Estimates, from a fitted model

Columns: ML-estimated compression modulus [gigapascals]; ML-estimated atomic volume [Å³/atom]; ML-estimated Young's modulus [gigapascals]; ML-estimated formation energy [eV/atom]
Sr2S: 31.3 36.6 33.1 -1.61
NaSrZn₂F₇ (sodium strontium zinc fluoride): 62 13.10 66 -3.12
Al₀.₉₉Se₀.₀₁Ru: 210 13.35 271 -0.62
Y₃W intermetallic: 60 27.4 77 0.05
P42/mnm Sc2NbTaO8: 191 11.70 231 -3.44
Mg4Si2O7(OH)2: 95 9.53 172 -2.85
InLuPt₂ intermetallic: 140 18.93 118 -0.92
Ir0.728Sr0.182Se2: 88 20.7 106 -0.56
Ti₂Mo₃N₃ (titanium molybdenum nitride): 300 11.06 429 -0.99
RbSc(SiO₃)₂: 90 13.35 140 -3.26
Tm₃GaRe₃N₂ (thulium gallium rhenium nitride): 190 15.78 228 -0.90
Hf4GaP3: 156 17.54 211 -1.24
Co₅B₂ (cobalt boride): 245 9.18 264 -0.22
CoO₄ (cobalt oxide): 18.2 13.66 36.2 -0.48
In₃Bi₂S₂ (indium bismuth sulfide): 35.6 28.0 32.5 -0.38
SmLu₃Ti₃SO₁₁: 158 12.74 192 -3.50
Hf3AlCN: 192 14.57 300 -1.17
Si6N: 101 17.05 160 -0.09
Nd(NO₃)₃: 32.2 12.99 33.9 -1.01
CsMnSiBr4: 12.0 33.8 17.1 -1.27
Zn1.92Zr0.728Ti0.312O4: 156 11.34 167 -2.61
MnAgS₄ (manganese silver sulfide) (P2₁/c, monoclinic): 49.9 19.90 57 -0.43
SrGaGd₂CoO₇: 151 12.20 180 -2.89
InScO₃ (indium scandium oxide): 181 12.48 199 -2.92